Formula  Theory  Remark  ε$_s$
amorphous Ge17S79Se4  ML-r2SCAN  a learned potential made the glass  5.2
non-crystalline W$_{29}$C$_{20}$N$_{28}$H$_{23}$ (2.176 g/cc)  ML-r2SCAN  a learned potential made the glass  12
non-crystalline Si$_{68}$N$_{10}$H$_{22}$ (2.516 g/cc)  ML-r2SCAN  a learned potential made the glass  16
non-crystalline 34.2In$_2$O$_3$·47SiO$_2$·18.8SnO$_2$  ML-r2SCAN  a learned potential made the glass  11
amorphous Ga45Sn29In26 oxide  ML-r2SCAN  a learned potential made the glass  14
non-crystalline 75.8WO$_3$·24.2Na$_2$O  ML-r2SCAN  a learned potential made the glass  9
amorphous B56Si44 oxynitride with 50% N  ML-r2SCAN  a learned potential made the glass  4.9
non-crystalline Al$_{0.84}$B$_{0.16}$O$_{0.704}$N$_{0.531}$  ML-r2SCAN  a learned potential made the glass  9
amorphous Cu83Nb17 oxide  ML-r2SCAN  a learned potential made the glass  17
non-crystalline Nb$_{41}$Ta$_{19}$Se$_{40}$  ML-r2SCAN  a learned potential made the glass  19
non-crystalline Si$_{0.91}$Sr$_{0.09}$O$_{0.091}$N$_{1.212}$  ML-r2SCAN  a learned potential made the glass  9
non-crystalline 44.9Al$_2$O$_3$·55.1BaO  ML-r2SCAN  a learned potential made the glass  11